Read every value below as a machine-learned estimate of what the stated method would give, not as a calculation or measurement. Some random noise has been added.

Within ML-HSE06, the pair dissociation energy (energy needed to split the neutral pair into isolated neutral defects) for an interstitial Hf atom immediately neighbouring an interstitial Li atom in HfZrO4 comes to 0.00 eV.
The predicted neutral binding energy (referenced to the two isolated neutral defects, positive if pairing is favoured) for the first-neighbour pair formed by O on the Se sublattice and the H_i defect in ZnSe (F-43m), using ML-HSE06, is 2.2 eV.
In this work, the pairing energy (isolated neutral defects minus neutral pair, positive if bound) for the nearest-neighbour configuration of interstitial Ag and the Sb-on-Si substitution in β-Si3N4 at the ML-HSE06 level is 1.08 eV.
The ML-HSE06 number for the neutral-pair binding energy of one Ni atom adsorbed on the sheet with a single Ti adatom as its nearest neighbour in monolayer WSe2 is 1.0 eV.
The binding energy (energy released when two neutral defects form a neutral pair) for a pair of adjacent defects in SiO2 comprising the Au interstitial and Se occupying one O site, according to ML-HSE06, is 0.27 eV.
Q: What is the ML-HSE06 pairwise binding energy for the nearest-neighbour pair of Se occupying one O site and Ni substituting for La in La2O3 (P-3m1) (remark: all defects neutral)? A: about 1.11 eV.
In this work, the pair dissociation energy (energy needed to split the neutral pair into isolated neutral defects) for N at a site normally held by O as a nearest neighbour of the In monovacancy in InGaZnO4 at the ML-HSE06 level is 1.1 eV.
For the nearest-neighbour pair of a single Cl atom replacing As and the Sb-on-As substitution in zinc-blende BAs, we find the ML-HSE06 pairing energy (isolated neutral defects minus neutral pair, positive if bound) to be 0.8 eV.
